Estimated by a model fitted to DFT

Pm-3n Nb<sub>3</sub>Au(100) on I4/mmm MoSi<sub>2</sub>(001) / surrogate r2SCAN+rVV10 / work of interfacial separation: 4.02 J m-2
Fm-3m NaCl(110) on I4mm BaSrTi<sub>2</sub>O<sub>6</sub>(100) [perovskite (110)] / surrogate r2SCAN+rVV10 / work of interfacial separation: 0.64 J m-2
R-3m GeSb<sub>2</sub>Te<sub>4</sub>(0001) on P6<sub>3</sub>/mmc SrAgP(0001) / surrogate r2SCAN+rVV10 / work of interfacial separation: 0.92 J m-2
Fm-3m LiCl(100) on P4/nmm SnO(001) / surrogate r2SCAN+rVV10 / work of interfacial separation: 0.21 J m-2
I4/m Ba<sub>2</sub>CaWO<sub>6</sub>(110) on I4/mmm SnF<sub>4</sub>(001) / surrogate r2SCAN+rVV10 / work of interfacial separation: 0.6 J m-2
Cu(001)/rutile-structured SiO<sub>2</sub>(100) stack / surrogate r2SCAN+rVV10 (remark: this method failed a lab check: a work of adhesion's change between two substrates) / work of separation (WoS): 0.46 J m-2
I4/mmm VNi<sub>3</sub>(101) on F-43m VFeSb(100) / surrogate r2SCAN+rVV10 (remark: this method failed a lab check: work of separation) / work of interfacial separation: 4.11 J m-2
Pm-3n Nb<sub>3</sub>Au(100) on P6<sub>3</sub>/mmc Co(0001) / surrogate r2SCAN+rVV10 / work of interfacial separation: 3.97 J m-2
Pm-3m Cu<sub>3</sub>Au(110) on P6<sub>3</sub>/mmc CuS(0001) / surrogate r2SCAN+rVV10 / work of interfacial separation: 1.86 J m-2
Pnma PdSi(101) on F-43m BeTe(111)B / surrogate r2SCAN+rVV10 (remark: this method failed a lab check: work of separation) / work of interfacial separation: 1.2 J m-2
P4/mmm MnGa(001) on I4/mcm Mo<sub>5</sub>Si<sub>3</sub>(110) / surrogate r2SCAN+rVV10 / work of interfacial separation: 4.06 J m-2
Pmmn RuB<sub>2</sub>(001) on P6<sub>3</sub>/mmc Ru(0001) / surrogate r2SCAN+rVV10 / work of interfacial separation: 3.93 J m-2